Rough figures, taken from calculations and perturbed at random

According to approximate r2SCAN meta-GGA, F migration by the interstitial mechanism in TiO2 (P42/mnm) (rutile, charge +1) (remark: At the highest saddle the closed shell isn't the lowest electronic state) has a migration energy barrier along the [1 1̄ 0] direction of 2.45 eV.

According to approximate r2SCAN meta-GGA, Ga migration by the interstitial mechanism in SiC (F-43m) (3C, charge +3) has a ΔEm for 3D migration of 2.79 eV.

At the approximate r2SCAN meta-GGA level, Hfᵢ migration in yttrium(III) oxide (Ia3̄) (bixbyite, charge state +2) shows a ΔEm for 3D migration of 2.19 eV.

At the approximate r2SCAN meta-GGA level, Mg migration by the interstitial mechanism in BN (P63/mmc) (hexagonal, charge +2) shows a migration barrier in the (0 0 1) plane of 0.88 eV.

At the approximate r2SCAN meta-GGA level, Auᵢ migration in elemental silicon (Fd3̄m) (diamond-cubic, charge state +1) shows a ΔEm for 3D migration of 0.1 eV.